{"compound": "La4Y5Sc2", "space_group": "C2/m", "system": "(001) surface", "method": "ML-r2SCAN", "vacuum work function [eV]": 3.08}
{"compound": "GaIn2LiSb2Te2", "space_group": "#115", "system": "Mg_Ga defect", "method": "ML-r2SCAN+rVV10 with HSE06 band edges", "remark": "further charges may be stable", "ε(0/+1) − Ev [eV]": 0.01}